{"compound": "MoO5Rb2", "space_group": "No. 15", "method": "ML-r2SCAN+U", "magnetisation [T]": 0.00}